Approximate values from a learned model for known or invented materials (not simulated directly):

[ML-r2SCAN with HSE06 band edges] TaSn2/GaN(10-10) interface (remark: this method failed a lab check): φBn = 0.87 eV